Surrogate-model predictions

Sr$_{3}$SnO(110)/Sr$_{2}$B$_{2}$O$_{5}$(101)
functional: ML-estimated r²SCAN+rVV10
remark: this method failed a lab check: work of separation
work of separation: 1.37 J/m²

Th(100)/MgV$_{2}$O$_{6}$(10$\bar{1}$)
functional: ML-estimated r²SCAN+rVV10
remark: this method failed a lab check: work of separation
work of separation: 3.63 J/m²

BaNbO$_{3}$(110)/K(100)
functional: ML-estimated r²SCAN+rVV10
work of separation: 0.49 J/m²

PtIn$_{2}$(111)/YGe$_{3}$(001)
functional: ML-estimated r²SCAN+rVV10
work of separation: 1.45 J/m²